Estimated by a model fitted to DFT

{"compound": "Fm-3m Rh(100) on P42/mnm ZnF2(100)", "method": "ML-r²SCAN+rVV10", "remark": "this method failed a lab check: work of separation", "interface separation energy [J m-2]": 0.8}
{"compound": "Pd(111)/Ni2B(112) (CuAl2 structure)", "method": "ML-r²SCAN+rVV10", "remark": "this method has passed no lab check, and failed one on pairs that react", "work of interfacial separation per unit area [J m-2]": 4.1}
{"compound": "Fm-3m Pd(110) on C2/m Zn2V2O7(021)", "method": "ML-r²SCAN+rVV10", "remark": "this method failed a lab check: work of separation", "interface separation energy [J m-2]": 1.2}
{"compound": "cubic BP(100) deposited on orthorhombic MgB4(101)", "method": "ML-r²SCAN+rVV10", "interface separation energy [J m-2]": 3.3}